Surrogate-model predictions

Calculations on Ru(10-11) on top of Ni2Si(001) with ML-predicted r2SCAN+rVV10 yield a work of separation of 4.4 J/m².
With ML-predicted r2SCAN+rVV10, we obtain for P4/mmm TiAlN2(110) [rock salt (100)] on C2/m GaTe(20-1) (remark: this method failed a lab check: work of separation) a work of separation of 0.4 J/m².
With ML-predicted r2SCAN+rVV10, we obtain for Cmcm ScGe(111) on P4/mmm MnIr(110) a work of separation of 3.5 J/m².
Calculations on Ca3WO6(010) on top of LaLuO3(100) with ML-predicted r2SCAN+rVV10 yield a work of separation of 2.6 J/m².